At the ML-r²SCAN+rVV10 with HSE06 band edges level, an Ir(001)/SrF2(110) stack shows an Ec − EF at the interface of 4.50 eV.